All results below come from a machine-learned surrogate that estimates what the named method would give; none is a calculation or measurement. Some random noise has been added.

Modelling the O interstitial added to a complex of one vacancy and one Se on adjoining lattice sites in silicon with surrogate DFT-HSE06, one finds that the interstitial trapping energy (energy before capture minus energy after, neutral charge states throughout) is 2.40 eV.
If surrogate DFT-r2SCAN is used for an extra Hf atom between lattice sites at the germanium (110) face beneath a layer of beryllium (remark: an idealized interface), the resulting best-site segregation energy (interface minus semiconductor interior) is -2.82 eV.
The surrogate r2SCAN+rVV10 functional places the relaxed film-substrate work of separation for the ruthenium (0001)/litharge-structured lead(II) oxide (001) boundary decorated with Cl at 1/2 monolayer coverage (remark: this method failed a lab check: a work of adhesion's change between two substrates) at 0.66 J m-2.
Within surrogate DFT-r2SCAN, the work of adhesion (energy per area to part the interface into relaxed surfaces, leaving the impurity where the energy is lower) for Ti-terminated Mn5Si3-structured pentatitanium trisilicide (0001) covered first with a sheet density of 3.5e14 P atoms per cm² and then with chromium (110) (remark: not checked against measurements) comes to about 3.0 J m-2.
As for antimony (0001)/B-terminated aluminium diboride-structured hafnium diboride (0001) with N at a dose of 9.8e14 cm^-2 between film and substrate (remark: this method has passed no lab check, and failed one on pairs that react), the relaxed work of separation (cost per unit area of detaching the film, with the impurity on the more favourable face) with surrogate r2SCAN+rVV10 comes out at 0.52 J m-2.
In the case of one N atom in an interstitial position at the silicon (110) face beneath a layer of vanadium (remark: an idealized interface), the segregation energy per dopant atom from surrogate DFT-r2SCAN is about -2.2 eV.
Surrogate DFT-HSE06 E_bind for neutral defects (positive if bound) for interstitial Li next to interstitial Pt in zinc-blende SiGe (F-43m, an ordered alloy): 0.8 eV.
Density functional theory with surrogate DFT-r2SCAN puts the segregation energy (energy change on moving the dopant from inside the semiconductor to its most stable interface site) for the titanium/SiGe (001) interface with Te on the Si sublattice (remark: an idealized interface) at -2.1 eV.
The table lists the surrogate DFT-HSE06 complex binding energy (positive means attraction) for neutral defects for an Au_Mo-Nb_i pair in 2H-molybdenum disulphide as 4.8 eV.
For the interfacial segregation energy for Ru at an interstitial site at the interface between molybdenum (bcc) and silicon (110) (remark: an idealized interface), the surrogate DFT-r2SCAN value is -2.84 eV.
